Estimates, from a fitted model

Columns: ML-estimated volume modulus [GPa]; ML-estimated thermal conductivity [W/(m K)]; ML-estimated enthalpy of formation [eV/atom]; ML-estimated Vickers hardness H_V [gigapascals]; ML-estimated average atomic volume [Å³ per atom]
Mo<sub>3</sub>Al<sub>6.33</sub>O<sub>0.67</sub>: 160 4.4 -0.51 7.3 14.65
Ba<sub>2</sub>Te<sub>3</sub>O<sub>8</sub>: 35 1.5 -1.94 2.59 18.31
ReCaH<sub>9</sub>: 29 2.5 -0.20 1.94 9.06
Cu<sub>0.95</sub>Zn<sub>0.05</sub>: 140 240 -0.01 2.99 11.84
ZnAl<sub>2</sub>: 76 140 -0.05 2.63 16.53
OsFeBa<sub>2</sub>O<sub>6</sub>: 150 3.5 -2.27 9.9 13.22
K<sub>2</sub>NaPO<sub>4</sub>: 43 1.3 -2.52 2.17 14.89
ZnCoRhPt: 210 59 -0.29 3.24 13.43